Estimates, from a fitted model

# ML-estimated thermal conductivity [W/(m K)]; ML-estimated formation enthalpy [eV/at.]; ML-estimated shear modulus [GPa]; ML-estimated volume per atom [Å³]
Cu0.8Ag0.2I = 0.77, -0.34, 12.4, 29.2
Nb1 Sb1 Ti1 = 9.6, -0.49, 54, 18.97
Co4 P12 Pr1 = 8.0, -0.59, 112, 14.24
Cu3VS2.26Se1.74 = 2.94, -0.59, 25.7, 20.2
As7 Mg2 Ru12 = 6.3, -0.30, 74, 14.70
TmCu0.21Ni0.79Sb = 2.42, -0.91, 58, 20.7
Zr6Sb2Ru = 11.4, -0.71, 62, 21.5
Ga5 La3 O12 = 4.62, -2.85, 59, 13.28
Cl3 N1 = 1.58, 0.09, 4.41, 25.0
Ir3 N1 O11 Se2 = 2.55, -0.74, 27.4, 13.73
Pb0.96Sn0.04S = 1.65, -0.50, 29.3, 26.1
Li2 O5 Ru1 Si1 = 4.18, -2.27, 54, 10.08
Mg3Fe2Ru3O12 = 5.3, -1.92, 62, 10.73
Sr4Gd3ErO10 = 1.35, -3.50, 59, 15.87
As1 Ba3 Sb1 = 0.79, -1.22, 15.7, 39.4
Ce(NiSb3)4 = 7.2, -0.32, 46.9, 22.7
La0.72Ce0.28Co2P2 [I4/mmm, #139] = 4.04, -1.02, 78, 15.59
As1 Bi3 F15 Na1 = 0.70, -2.43, 18.5, 14.15
Ba1 Cd2 O4 = 1.84, -1.66, 34.4, 15.25
NdAgSeO = 1.69, -2.10, 36.1, 19.14
Li3DyCoSb2P = 2.55, -0.76, 36.2, 18.40
K3Bi2Cl9 [P-3m1] = 0.474, -1.56, 7.6, 30.8
Ag2 F3 Rb1 = 0.68, -1.68, 11.6, 17.70
Si3PdP4 = 9.0, -0.36, 54, 17.94
Al1 Na1 S2 = 3.18, -1.47, 15.2, 22.0
HgS0.4Se0.6 = 0.77, -0.23, 15.8, 26.6
Zn2AgSbTe3Se = 0.56, -0.34, 16.0, 28.2
Co1 F6 K1 Sr1 = 1.68, -3.04, 18.4, 15.16
Cl1 Pd1 = 5.7, -0.47, 11.6, 20.4
ZnSb0.8Ni0.2 = 18.5, -0.22, 29.5, 22.6
Cu3NbS3.21Se0.79 = 2.94, -0.69, 26.8, 20.6
Ag2HgSe2 [P21/c] = 0.316, -0.19, 14.0, 22.5